Learned estimates of DFT results for real and hypothetical materials (not simulated directly)

ML-r2SCAN with HSE06 band edges gives As on Cd's site in Cu2CdSnSe2S2 in Fmm2 (in the growth that favours it most) (remark: further charges may be stable) a formation energy with Fermi level in mid gap of 1.06 eV. an ML model of the study of a defect (r2SCAN, against HSE06's band edges, with one trapped carrier's self-interaction removed) predicts that the copper interstitial (Cu_i) in TiSn2O6 in #162 (remark: further charges may be stable) has a defect's formation energy in mid-gap, under the growth that favours it of 0.76 eV. ML-r2SCAN with HSE06 band edges gives a missing oxygen atom (V_O) in CaP2O6 in #162 (in the growth environment that most promotes this defect) (remark: further charges may be stable) a formation energy with Fermi level in mid gap of 2.33 eV. ML-r2SCAN with HSE06 band edges gives bromine substituting for sulfur (Br_S) in PtS2 in #62 (in the growth environment that most promotes this defect) (remark: further charges may be stable) a formation energy with Fermi level in mid gap of 1.41 eV. an ML model of the study of a defect (r2SCAN, against HSE06's band edges) predicts that tin substituting for bismuth (Sn_Bi) in Bi2Cr3O12 in #14 (remark: further charges may be stable) has a defect's formation energy in mid-gap, under the growth that favours it of 1.19 eV. ML-r2SCAN+rVV10 with HSE06 band edges gives Rb vacancy in Rb3BAs2 in C2/c (in the growth that favours it most) (remark: further charges may be stable) a formation energy with Fermi level in mid gap of 0.95 eV. ML-r2SCAN+rVV10 with HSE06 band edges predicts that Al on Te's site in AlSiTe in R-3m (in the growth that favours it most) (remark: further charges may be stable) has a formation energy with Fermi level in mid gap of 2.27 eV. ML-r2SCAN with HSE06 band edges gives potassium substituting for barium (K_Ba) in Mg5BaS6 in #12 (in the growth environment that most promotes this defect) (remark: further charges may be stable) a formation energy with Fermi level in mid gap of -0.78 eV. ML-r2SCAN with HSE06 band edges gives the hydrogen interstitial (H_i) in Ca2Ti3O8 in #212 (in the growth environment that most promotes this defect) (remark: further charges may be stable) a formation energy with Fermi level in mid gap of -0.27 eV. an ML model of the study of a defect (r2SCAN, against HSE06's band edges) predicts that phosphorus substituting for sulfur (P_S) in Li4Zn3S5 in #115 (remark: further charges may be stable) has a defect's formation energy in mid-gap, under the growth that favours it of 0.77 eV. an ML model of the study of a defect (r2SCAN, against HSE06's band edges) gives Y on Mg's site in Mg2VN3 in Cmc21 (remark: further charges may be stable) a defect's formation energy in mid-gap, under the growth that favours it of 0.12 eV. ML-r2SCAN with HSE06 band edges predicts that magnesium substituting for aluminum (Mg_Al) in grossite (CaAl4O7) (in the growth environment that most promotes this defect) (remark: further charges may be stable) has a formation energy with Fermi level in mid gap of 0.66 eV. ML-r2SCAN with HSE06 band edges predicts that a missing lithium atom (V_Li) in LiMgP in #186 (in the growth environment that most promotes this defect) (remark: further charges may be stable) has a formation energy with Fermi level in mid gap of 0.26 eV. ML-r2SCAN with HSE06 band edges gives aluminum substituting for silicon (Al_Si) in BaHfSi3O9 in #188 (in the growth environment that most promotes this defect) (remark: further charges may be stable) a formation energy with Fermi level in mid gap of 0.30 eV. ML-r2SCAN+rVV10 with HSE06 band edges gives bromine substituting for selenium (Br_Se) in Ga4GeSe4 in #82 (in the growth environment that most promotes this defect) (remark: further charges may be stable) a formation energy with Fermi level in mid gap of 0.64 eV. an ML model of the study of a defect (r2SCAN+rVV10, against HSE06's band edges) gives Pb vacancy in Pb2O3 in P21/c (remark: further charges may be stable) a defect's formation energy in mid-gap, under the growth that favours it of 2.65 eV. ML-r2SCAN+rVV10 with HSE06 band edges predicts that a missing selenium atom (V_Se) in Sb7AsSe16 in #146 (in the growth environment that most promotes this defect) (remark: further charges may be stable) has a formation energy with Fermi level in mid gap of 0.73 eV. ML-r2SCAN with HSE06 band edges predicts that vanadium substituting for zinc in Ba3ZnNb2O9 in #164 (in the growth environment that most promotes this defect) (remark: further charges may be stable) has a formation energy with Fermi level in mid gap of -1.71 eV. ML-r2SCAN with HSE06 band edges gives gallium substituting for sulfur (Ga_S) in Ag3Cu3P2S8 in #1 (in the growth environment that most promotes this defect) (remark: further charges may be stable) a formation energy with Fermi level in mid gap of 2.52 eV. an ML model of the study of a defect (r2SCAN, against HSE06's band edges, with one trapped carrier's self-interaction removed) predicts that Pd on Si's site in SiS2 in I-42d (remark: further charges may be stable) has a defect's formation energy in mid-gap, under the growth that favours it of 2.02 eV. ML-r2SCAN+rVV10 with HSE06 band edges gives fluorine substituting for sulfur (F_S) in YPSe3S in #2 (in the growth environment that most promotes this defect) (remark: further charges may be stable) a formation energy with Fermi level in mid gap of 1.39 eV. ML-r2SCAN+rVV10 with HSE06 band edges predicts that Te on Se's site in InSe in C2/m (in the growth that favours it most) (remark: further charges may be stable) has a formation energy with Fermi level in mid gap of 0.08 eV. ML-r2SCAN+rVV10 with HSE06 band edges predicts that a missing gallium atom (V_Ga) in ordered GaSb0.25As0.75 in #215 (in the growth environment that most promotes this defect) (remark: further charges may be stable) has a formation energy with Fermi level in mid gap of 2.50 eV. an ML model of the study of a defect (r2SCAN, against HSE06's band edges) gives the carbon interstitial (C_i) in KTi2SbO6 in #28 (remark: further charges may be stable) a defect's formation energy in mid-gap, under the growth that favours it of 3.13 eV. ML-r2SCAN+rVV10 with HSE06 band edges predicts that N on S's site in MgZn3HgS5 in Cmc21 (in the growth that favours it most) (remark: further charges may be stable) has a formation energy with Fermi level in mid gap of 3.02 eV. ML-r2SCAN+rVV10 with HSE06 band edges predicts that Er on Ni's site in Mg3NiSe4 in Pmn21 (in the growth that favours it most) (remark: further charges may be stable) has a formation energy with Fermi level in mid gap of 1.44 eV. ML-r2SCAN with HSE06 band edges predicts that Ru vacancy in TbRuO4 in P21/c (in the growth that favours it most) (remark: further charges may be stable) has a formation energy with Fermi level in mid gap of 5.05 eV. ML-r2SCAN with HSE06 band edges gives lanthanum substituting for strontium (La_Sr) in SrCuSbOSe2 in #11 (in the growth environment that most promotes this defect) (remark: further charges may be stable) a formation energy with Fermi level in mid gap of 0.64 eV. an ML model of the study of a defect (r2SCAN, against HSE06's band edges) gives interstitial Ni in Cd6Te5S in P31m (remark: further charges may be stable) a defect's formation energy in mid-gap, under the growth that favours it of 1.41 eV. ML-r2SCAN with HSE06 band edges gives silicon substituting for germanium (Si_Ge) in GeO2 in #152 (in the growth environment that most promotes this defect) (remark: further charges may be stable) a formation energy with Fermi level in mid gap of 0.00 eV. ML-r2SCAN+rVV10 with HSE06 band edges predicts that a silver-on-sulfur antisite (Ag_S) in YAg2GaS4 in #167 (in the growth environment that most promotes this defect) (remark: further charges may be stable) has a formation energy with Fermi level in mid gap of 1.63 eV. ML-r2SCAN with HSE06 band edges gives a copper-on-oxygen antisite (Cu_O) in Cu3TaO4 in #2 (in the growth environment that most promotes this defect) (remark: further charges may be stable) a formation energy with Fermi level in mid gap of 2.59 eV.